A fitted model's guesses for possibly hypothetical materials:

ML-r2SCAN+rVV10, averaged at 300 K run on rhombohedral Al3GaLa4S12 (R32) finished: average effective mass of holes = 1.5 m₀
ML-DFT-r2SCAN run on monoclinic Ac3Ca2S5Se3 (C2) finished: hole effective mass = 1.9 m₀
ML-r2SCAN+rVV10 run on orthorhombic GaO6SnTa (Pna2_1) finished: hole effective mass = 4 m₀
ML-r2SCAN+rVV10 run on triclinic C6H12Cl6O10Zn (P-1) finished: hole effective mass = 10 m₀
ML-DFT-r2SCAN run on trigonal AcMoO6Pu (P-31c) finished: hole effective mass = 8 m₀
ML-DFT-r2SCAN run on orthorhombic B3O9Rb3Y2 (Pna2_1) finished: hole effective mass = 12 m₀
ML-r2SCAN+rVV10 run on rhombohedral GaI2 (R3c) finished: hole effective mass = 2.0 m₀
ML-r2SCAN+rVV10 run on trigonal Cl6MgNaSc (P-31c) finished: hole effective mass = 4 m₀
ML-r2SCAN+rVV10 run on triclinic C11H12O5 (P-1) finished: hole effective mass = 8 m₀
ML-DFT-r2SCAN run on monoclinic C6Mn2MoN3P6Rb5 (Cm) finished: hole effective mass = 1.9 m₀
ML-DFT-r2SCAN run on monoclinic ErKP2S7 (P2_1/c) finished: hole effective mass = 4 m₀
ML-r2SCAN+U run on tetragonal BiDyO4 (P4/nbm) finished: hole effective mass = 3 m₀
ML-DFT-r2SCAN run on monoclinic Ba2NaO6Pu (C2/m) finished: hole effective mass = 4 m₀
ML-DFT-r2SCAN run on cubic CaO6Ra2Se (Fm-3m) finished: hole effective mass = 3.0 m₀
ML-DFT-r2SCAN run on tetragonal CaN2Ti (P4/nmm) finished: hole effective mass = 0.6 m₀
ML-r2SCAN+rVV10 run on monoclinic AgInSe3Zn (Cm) finished: hole effective mass = 0.6 m₀
ML-r2SCAN+rVV10 run on Mg30SnSe32 (Amm2) finished: hole effective mass = 1.5 m₀
ML-HSE06 with spin-orbit coupling where it matters, averaged at 300 K, over all directions run on Mg3Zn2Se5 (I-4m2) finished: average hole effective mass (HSE06) = 1.0 m₀
ML-DFT-r2SCAN run on CaThV2Se8 (I-4m2) finished: hole effective mass = 1.1 m₀
ML-DFT-r2SCAN run on Li2Na2CuF6 (C2/m) finished: hole effective mass = 29 m₀
ML-r2SCAN+rVV10, without spin-orbit coupling, averaged at 300 K, over all directions run on orthorhombic Cr2Mg2S5 (Cmc2_1) finished: average effective mass of holes = 2.5 m₀
ML-DFT-r2SCAN run on cubic OsSbTa (F-43m) finished: hole effective mass = 0.6 m₀
ML-r2SCAN+rVV10 run on tetragonal C3CsN3Ru (P4bm) finished: hole effective mass = 1.4 m₀
ML-r2SCAN+rVV10 run on triclinic As2BaHg3P6Rb12S28 (P-1) finished: hole effective mass = 7 m₀